Machine-learning estimates for materials that may not exist (not first-principles results)

We ran ML-r2SCAN on rubidium potassium rhenium nitride (Rb₃KRe₂N₆) [Aem2] and found that its mean lattice thermal conductivity with one isotope of each element at 300 K by the Boltzmann equation in r2SCAN is 0.98 W/(m K).